# Output of a DFT surrogate for real and hypothetical materials (not first-principles results)

CaMg₇Ac₈Ga₈Ti₈O₄₈ [F-43m, #216]
functional: ML-PBE0
remark: without LO-TO splitting
highest phonon wavenumber at q = 0 (without LO–TO splitting): 789 cm⁻¹

Ni6SiN [Fmm2]
functional: ML-DFT-r2SCAN
bulk modulus K: 226 GPa

film of cubic Ta(100) on SiC(110) [F-43m]
functional: ML-r2SCAN+rVV10
remark: this method failed a lab check
separation work: 4.2 J m-2

Al3Sc(111) on Mo-ended SrMoO3(001) (cubic perovskite structure)
functional: ML-r2SCAN+rVV10
remark: this method failed a lab check
ideal work of separation (W_sep): 2.1 J m-2

KNbO₃/PbHfO₃ interface, strained to Sr₀.₅Pb₀.₅TiO₃ (001)
functional: an ML model of a dielectric-dependent hybrid+SOC
remark: this method failed a lab check
hole barrier from the first layer into the second layer: -0.8 eV

a-Se₆₃Ge₂₀In₁₇
functional: ML-DFT-r2SCAN
remark: a learned potential made the glass
static dielectric constant: 13

Ni₃Si/AlGaN₂(10-10) interface
functional: ML-r2SCAN with HSE06 band edges
remark: this method failed a lab check
n-type barrier height: 2.0 eV

La₂ZnPdS₆ [P2₁/c, #14]
functional: ML-DFT-r2SCAN
CBM effective mass: 0.8 m_0

ZnSO4 [Pmn21]
functional: ML-DFT-r2SCAN
bulk modulus K: 77 GPa

NaTi₂SbO₆ [R3, #146]
functional: ML-DFT-HSE06
ε_inf: 4.9

Al₀.₇₅Ga₀.₂₅As₀.₃₁₂₅Sb₀.₆₈₇₅/In₀.₁₈₇₅Al₀.₈₁₂₅As₀.₅Sb₀.₅ interface, strained to InP (001)
functional: ML-HSE06+SOC
remark: this method failed a lab check
electron barrier from the first layer into the second layer: 0.0 eV

Ca2SiO3Cl2 [I4/m], Si vacancy
functional: ML-r2SCAN with HSE06 band edges
remark: further charges may be stable
(0/−) acceptor level above the valence band: 2.7 eV

amorphous La₀.₆B₀.₄O₁.₂₉N₀.₁₄/4H-SiC
functional: ML-r2SCAN with hybrid band edges
remark: a learned potential made the glass; this method failed a lab check
electron barrier from the semiconductor into the insulator: 0.9 eV

Na₄UO₅ [I4/m, #87]
functional: ML-DFT-HSE06
predicted band gap Eg: 4.1 eV

Ba₂Cu₂Se₃ [C2/m, #12]
functional: ML-r2SCANh
remark: without LO-TO splitting
highest phonon wavenumber at q = 0 (without LO–TO splitting): 206 cm⁻¹

film of cubic CoGa(111) on cubic PoO₂(110)
functional: ML-r2SCAN+rVV10
remark: this method failed a lab check
separation work: 2.1 J m-2